Properties predicted by machine learning (not first-principles results).

Formula & Method & Density ρ [g cm⁻³] \\
\hline
amorphous GeO$_{2}$–Sc$_{2}$O$_{3}$ (83 mol% GeO$_{2}$, 17 mol% Sc$_{2}$O$_{3}$) & an ML model of a learned potential & 3.59 \\
amorphous Ge$_{10}$As$_{21}$Sb$_{22}$Te$_{8}$Se$_{39}$ (at.%) & an ML model of a learned potential & 4.92 \\
amorphous Si$_{8}$As$_{9}$Te$_{33}$Se$_{50}$ (at.%) & an ML model of a learned potential & 4.53 \\
amorphous Si$_{0.69}$Al$_{0.21}$Ti$_{0.1}$O$_{1.2}$N$_{0.47}$ & an ML model of a learned potential & 2.67 \\